1. Nb₄CN₂(103) in I4/mmm: an ML model of the study of adsorption in HSE06+D4 (starting from r2SCAN's structures) Cl adsorption energy (HSE06+D4) -2.85 eV
2. Cr₂ZrSe₃(100) in P2₁/m: an ML model of the study of adsorption in HSE06 (starting from r2SCAN+rVV10's structures) E_ad of S using HSE06 -0.01 eV
3. Cu9Au2Ge in P4/mmm, (113) surface: ML-r²SCAN adsorption energy E_ads of F at the r2SCAN level -0.49 eV
4. Na₃AlZn₃Ga₆Pt₇(100) in Pm: ML-RPBE ΔE_S (RPBE) -1.06 eV